Calculated results with some random noise added

Task: estimate the approximate HSE06 result for barium in place of one hafnium atom paired with interstitial copper in monoclinic HfO2.
Answer: distance of the -1/-3 level below the conduction band 0.31 eV